A fitted model's guesses for materials that may not exist:

ML-HSE06 + spin-orbit coupling run on In₀.₁₈₇₅Ga₀.₈₁₂₅Sb/In₀.₃₁₂₅Al₀.₃₇₅Ga₀.₃₁₂₅As₀.₃₁₂₅Sb₀.₆₈₇₅ heterojunction grown on GaSb(001) (remark: this method failed a lab check) finished: electron barrier from In₀.₁₈₇₅Ga₀.₈₁₂₅Sb into In₀.₃₁₂₅Al₀.₃₇₅Ga₀.₃₁₂₅As₀.₃₁₂₅Sb₀.₆₈₇₅ = 0.06 eV
ML-r²SCAN+rVV10 run on CsKNa₂Se₂ (P4mm, no. 99) finished: hole effective mass = 1.78 m0
ML-HSE06 + spin-orbit coupling run on In₀.₅Ga₀.₅As₀.₄₃₇₅P₀.₅₆₂₅/In₀.₀₆₂₅Al₀.₉₃₇₅As heterojunction grown on In₀.₆₂₅Al₀.₃₇₅As(001) (remark: this method failed a lab check) finished: electron barrier from In₀.₅Ga₀.₅As₀.₄₃₇₅P₀.₅₆₂₅ into In₀.₀₆₂₅Al₀.₉₃₇₅As = 0.41 eV
ML-r²SCAN+rVV10 run on KMg2Cl5 (I4/mcm), (001) surface, from the bulk band edges finished: ionization potential (IP) = 6.54 eV
ML-HSE06 hybrid DFT run on Cu₂SiS₃ (Cc, no. 9) finished: predicted bandgap energy = 2.42 eV
ML-r2SCAN meta-GGA run on MgZn₃S₄ (R-3, no. 148), neutral sulfur vacancy (VS), S-rich finished: ΔE_f = 4.02 eV
ML-r2SCAN meta-GGA run on SrCaAgSn (F-43m) finished: predicted bandgap energy = 0.00 eV
ML-r²SCAN+rVV10 with HSE06 band edges run on monolayer PbI2 on Zn(0001) (remark: this method failed a lab check) finished: n-type Schottky barrier = -0.02 eV
ML-HSE06 hybrid DFT run on RbPrTe₂(10-11) (R-3m, no. 166), from the bulk band edges (remark: 4f levels left out) finished: ionization potential (IP) = 4.50 eV
ML-r2SCAN meta-GGA run on BaTl on amorphous HfSiO4 (remark: a learned potential made the glass; this method failed a lab check) finished: WF_eff = 3.64 eV
ML-r²SCAN with HSE06's shift run on melt-quenched amorphous Ge₇S₇₅Sb₇Se₁₁ (remark: a learned potential made the glass; this method failed a lab check) finished: predicted optical band gap (Tauc) = 2.04 eV
ML-r2SCAN meta-GGA run on GeTa(PS₄)₃ (R3c, no. 161) finished: optical dielectric constant = 5.57
ML-r²SCAN+rVV10 run on 1L antimony telluride supported on Ti₃C₂Cl₂ finished: unrelaxed W_sep = 0.22 J m-2
ML-r2SCAN meta-GGA run on Ca₅Pt₂Y (I4/mcm, no. 140) finished: bulk modulus B_0 = 37.3 GPa
ML-r2SCAN meta-GGA run on Mn₂GaBi₃S₈ (R3, no. 146) finished: hole effective mass = 1.70 m0
ML-r2SCAN meta-GGA run on NbPd₂S₃(110) (C2/m, no. 12) finished: ΔE_ads(CO) at the r²SCAN level = -1.10 eV
an ML model of a dielectric-dependent hybrid + spin-orbit coupling run on LaGa₀.₇₅Sc₀.₂₅O₃/K₀.₅Na₀.₅NbO₃ heterojunction grown on KTaO₃(001) (remark: this method failed a lab check) finished: hole barrier from LaGa₀.₇₅Sc₀.₂₅O₃ into K₀.₅Na₀.₅NbO₃ = -0.13 eV
ML-r²SCAN+rVV10 with HSE06 band edges run on magnesium oxide (110) covered by chromium(110) finished: n-type Schottky barrier = 2.53 eV
ML-r2SCAN meta-GGA run on NaTi₂Se₃(10-10) (P6₃/mmc, no. 194) finished: vacuum work function = 3.94 eV
ML-r²SCAN with hybrid band edges run on Ta₀.₉P₀.₁O₂.₄/4H-SiC interface (remark: a learned potential made the glass; this method failed a lab check) finished: conduction band offset (Ta₀.₉P₀.₁O₂.₄ minus 4H-SiC) = 0.51 eV
ML-r2SCAN meta-GGA run on ZrMo₂ on an AlGaAs₂(001) substrate finished: specific interfacial energy = 0.21 J m-2
ML-r²SCAN+rVV10 run on melt-quenched amorphous Al₀.₇₆Zr₀.₂Hf₀.₀₄O₁.₆₂ (remark: a learned potential made the glass) finished: mass per unit volume = 4.08 g/cm³
ML-r²SCAN with HSE06's shift run on amorphous B53Al47 oxynitride with 19% N (remark: a learned potential made the glass; this method failed a lab check) finished: predicted optical band gap (Tauc) = 5.64 eV
ML-r2SCAN meta-GGA run on KO₃ (P2₁/c, no. 14) finished: m_e* = 15.5 m0